Machine-learning estimates, not calculations

MgO, Na-on-Mg substitution next to a C interstitial defect by surrogate hybrid DFT (HSE06) -> Eb for (Na_Mg-C_i)′ formed from Na_Mg′ + C_i^{×} (> 0 is attractive) 0.32 eV
quartz (SiO2) (space group P3_221), Ba-on-Si substitution next to a C-on-O substitution by surrogate hybrid DFT (HSE06) -> Eb for (Ba_Si-C_O)^{×} formed from Ba_Si^{×} + C_O^{×} (> 0 is attractive) 5.2 eV
alpha-Al2O3 (space group R-3c), W on Al's site next to Zr on Al's site by estimated hybrid DFT (HSE06) -> Eb for (W_Al-Zr_Al)′′ formed from W_Al′′ + Zr_Al^{×} (> 0 is attractive) 1.81 eV
monoclinic HfO2 (space group P21/c), Al on Hf's site next to interstitial K by ML-predicted hybrid DFT (HSE06) (remark: shallow levels aren't counted) -> (0/+) CTL above the VBM 0.62 eV
beta-Si3N4 (space group P6_3/m), Sc-on-Si substitution next to a Be interstitial defect by estimated hybrid DFT (HSE06) -> Eb for EF = Ev + Eg/2 (> 0 is attractive) 1.97 eV
tetragonal SnO, P-on-Sn substitution next to a Mn interstitial defect by ML-predicted hybrid DFT (HSE06) -> Eb for n-type limit, EF = Ec (> 0 is attractive) 1.45 eV
rutile TiO2 (space group P4_2/mnm), As interstitial migration, singly negative by ML-predicted DFT (r2SCAN) -> migration barrier 0.8 eV
monoclinic Ga2O3, Be-on-Ga substitution next to an O self-interstitial by surrogate hybrid DFT (HSE06) (remark: shallow levels aren't counted) -> (−/0) CTL above the VBM 2.22 eV